MnZrO3 (P2_1/c)
functional: ML-r2SCAN+U
elastic shear modulus: 65 GPa

Cd(OH)F (cadmium hydroxide fluoride) (Pnma)
functional: ML-r2SCAN+rVV10
elastic shear modulus: 20.3 GPa

BeCoAl3BO8 (Pmc2_1)
functional: ML-r2SCAN+U
elastic shear modulus: 137 GPa

Na3HgBi (P2_1/m)
functional: ML-r2SCAN+rVV10
elastic shear modulus: 11.8 GPa